compound  space group  system  theory  remark  result
I-43m Li3NbO4(110) on Pbca PdS2(001)  -  -  ML-r2SCAN+rVV10 with HSE06 band edges  -  Ev(Li3NbO4) - Ev(PdS2) -2.01 eV
a-Zn0.32Al0.3Sn0.25In0.13O1.47  -  -  ML-r2SCAN+rVV10  a learned potential made the glass  energy of formation from the elements -2.14 eV/atom
CaCu5In  R-3m  (0001) surface  ML-RPBE  -  Ead of O using RPBE -0.53 eV
F-43m ZnSe(110) on Pm-3m LaPb3(111)  -  -  ML-r2SCAN+rVV10  this method failed a lab check  ideal work of separation 0.72 J/m^2
triclinic ZnHPO4·H2O  P-1, #2  -  ML-r2SCAN+rVV10  -  ΔEf -1.69 eV/atom
orthorhombic yttrium rhodium germanide Y3Rh4Ge4  Immm, #71  -  ML-r²SCAN  -  shear modulus 61 GPa
amorphous Al69Si31 oxynitride with 33% N  -  -  an ML model of a learned potential  -  specific mass 2.89 g/cm³
orthorhombic silver tin phosphide AgSnP14  Pnma, #62  (010) surface plane  an ML model of the study of adsorption in HSE06 (starting from r2SCAN's structures)  -  E_ads(S) from HSE06 0.15 eV
tetragonal samarium cobalt germanide SmCoGe  P4/nmm, #129  -  ML-r²SCAN  4f levels left out  estimated bandgap 0.00 eV
a-Si0.35Mg0.33La0.32O1.51  -  -  ML-HSE06  a learned potential made the glass  estimated electronic band gap taking tail states into account 5.48 eV
monoclinic lithium silver cadmium bromide Li2Ag2CdBr6  C2/m, #12  -  ML-r2SCAN+rVV10  -  average electron effective mass 0.34 m_e
β-AlxIn1−xGaO3 (x = 0.5)/β-(AlxGa1−x)2O3 (x = 0.125) heterojunction, strained to β-Al0.25Ga1.75O3 (−201)  -  -  an ML model of a dielectric-dependent hybrid + SOC  this method failed a lab check  Ec(β-Al0.25Ga1.75O3) - Ec(β-Al0.5In0.5GaO3) 0.12 eV
C2/m Ga4GeO8(001) on Pmc21 AlInN2(100) [wurtzite (11-20)]  -  -  ML-r2SCAN+rVV10 with HSE06 band edges  -  Ev(Ga4GeO8) - Ev(AlInN2) -1.49 eV
tetragonal intermetallic MgZrPd  P4mm, #99  -  ML-r²SCAN  -  plasma energy ħω_p 4.26 eV
orthorhombic indium ruthenium arsenide InRu2As2  Fddd, #70  (111) surface plane  an ML model of the study of adsorption in HSE06 (starting from r2SCAN's structures)  -  E_ads of OH (HSE06) -0.06 eV
rhombohedral SrB2S4  R-3, #148  -  ML-r2SCAN+rVV10  -  average electron effective mass 2.24 m_e
tetragonal tantalum germanide Ta21Ge8  I4/m, #87  (310) surface plane  ML-r²SCAN  -  specific surface energy 2.49 J/m^2
SrAg2Fe10  R-3m  -  ML-r²SCAN  -  plasma energy ħω_p 3.79 eV
MnPa2MoO8  I-4m2  -  ML-r2SCAN+U  -  bulk modulus 192 GPa
indium bismuthide/SiGe (100) Schottky contact  -  -  ML-r2SCAN with HSE06 band edges  this method failed a lab check  electron injection barrier 0.77 eV
trigonal calcium hafnium nitride Ca2HfN2  P-3m1, #164  -  ML-r2SCAN+rVV10  -  shear modulus 38.6 GPa
film of Pm-3m scandium trialuminide (100) on I-42m copper zinc germanium sulfide (001)  -  -  ML-r2SCAN+rVV10  this method failed a lab check  ideal work of separation 1.55 J/m^2
cubic Cu  Fm-3m, #225  dilute solid solution of iridium  ML-r²SCAN  -  solution energy relative to the elemental solute 0.34 eV
amorphous SiO2/HfO2 gate stack with 75% Pr–25% Pa oxide dipole layer  -  -  ML-r²SCAN  a learned potential made the glass; this method failed a lab check; the HfO2 is largely crystalline  gate threshold voltage shift -0.430 V